PtBi2 on SiGe(110) / ML-r²SCAN with HSE06 band edges (remark: this method failed a lab check) / φBn: 0.81 eV
RhO2 contact on 6H-SiC(000-1) / ML-r²SCAN with HSE06 band edges (remark: this method failed a lab check) / φBn: 1.98 eV
Cu2Sb contact on Si(110) / ML-r²SCAN with HSE06 band edges (remark: this method failed a lab check) / φBn: 0.58 eV
YSb contact on β-Ga2O3(010) / ML-r²SCAN with HSE06 band edges (remark: this method failed a lab check) / φBn: 0.20 eV
Ti3SiC2 on H-terminated diamond(111) / ML-r²SCAN with HSE06 band edges (remark: this method failed a lab check) / φBn: 4.84 eV
ScPt3 contact on Ge(110) / ML-r²SCAN with HSE06 band edges (remark: this method failed a lab check) / φBn: 0.57 eV
Co3B on InGaAs2(110) / ML-r²SCAN with HSE06 band edges (remark: this method failed a lab check) / φBn: -0.16 eV
Ta2Co contact on Si(110) / ML-r²SCAN with HSE06 band edges (remark: this method failed a lab check) / φBn: 0.50 eV
ScZn contact on Ge(001) / ML-r²SCAN with HSE06 band edges (remark: this method failed a lab check) / φBn: 0.28 eV
TiIr contact on ZnO(0001) / ML-r²SCAN with HSE06 band edges (remark: this method failed a lab check) / φBn: -0.62 eV
TaPd3 contact on GaN(10-10) / ML-r²SCAN with HSE06 band edges (remark: this method failed a lab check) / φBn: 0.83 eV
TiNi on GaN(0001) / ML-r²SCAN with HSE06 band edges (remark: this method failed a lab check) / φBn: 0.45 eV
Mg2La on SiGe(001) / ML-r²SCAN with HSE06 band edges (remark: this method failed a lab check) / φBn: 0.35 eV
HfAl3 contact on Si(110) / ML-r²SCAN with HSE06 band edges (remark: this method failed a lab check) / φBn: 0.40 eV
ZrRuSi contact on c-BN(110) / ML-r²SCAN with HSE06 band edges (remark: this method failed a lab check) / φBn: 3.05 eV
Pd3Sn contact on AlSb(110) / ML-r²SCAN with HSE06 band edges (remark: this method failed a lab check) / φBn: 0.94 eV
ZrN on Si(110) / ML-r²SCAN with HSE06 band edges (remark: this method failed a lab check) / φBn: 0.47 eV
La2Ni3 on GaN(000-1) / ML-r²SCAN with HSE06 band edges (remark: this method failed a lab check) / φBn: 0.91 eV
TiC contact on GaAs(001) / ML-r²SCAN with HSE06 band edges (remark: this method failed a lab check) / φBn: 0.36 eV
Zr on Ge(110) / ML-r²SCAN with HSE06 band edges (remark: this method failed a lab check) / φBn: 0.59 eV
TaB2 contact on AlGaN2(0001) / ML-r²SCAN with HSE06 band edges (remark: this method failed a lab check) / φBn: 2.53 eV
YSe on 3C-SiC(001) / ML-r²SCAN with HSE06 band edges (remark: this method failed a lab check) / φBn: 0.66 eV
La3In contact on 3C-SiC(001) / ML-r²SCAN with HSE06 band edges (remark: this method failed a lab check) / φBn: 0.44 eV
Ti5Sn3 on SiGe(110) / ML-r²SCAN with HSE06 band edges (remark: this method failed a lab check) / φBn: 0.58 eV
YS contact on diamond(110) / ML-r²SCAN with HSE06 band edges (remark: this method failed a lab check) / φBn: 4.17 eV
Lu3Si5 contact on 4H-SiC(0001) / ML-r²SCAN with HSE06 band edges (remark: this method failed a lab check) / φBn: 1.28 eV
Nb2Se contact on CdS(0001) / ML-r²SCAN with HSE06 band edges (remark: this method failed a lab check) / φBn: -0.10 eV
TaNi2Ga contact on H-terminated diamond(001) / ML-r²SCAN with HSE06 band edges (remark: this method failed a lab check) / φBn: 4.91 eV
Au contact on AlN(0001) / ML-r²SCAN with HSE06 band edges (remark: this method failed a lab check) / φBn: 2.50 eV
VIr3 contact on ZnSe(110) / ML-r²SCAN with HSE06 band edges (remark: this method failed a lab check) / φBn: 0.85 eV
Mn3Si on 4H-SiC(0001) / ML-r²SCAN with HSE06 band edges (remark: this method failed a lab check) / φBn: 1.20 eV
YC2 contact on AlN(000-1) / ML-r²SCAN with HSE06 band edges (remark: this method failed a lab check) / φBn: 2.65 eV